(011) orthorhombic Na3Sn4 surface (space group Cmcm, orthorhombic) | ML-r2SCAN | surface energy γ 0.35 J m⁻²
amorphous Al2O3-HfO2-SnO2 (molar ratio 31.6:35.5:32.9) | ML-r2SCAN (remark: a learned potential made the glass) | static dielectric constant 13.0
GdSc15O24 (space group C2) | ML-HSE06 | estimated E_gap 5.64 eV
tetragonal FeAl2S4 (space group I-42m, tetragonal) | ML-r²SCAN and HSE06 | static k value 7.0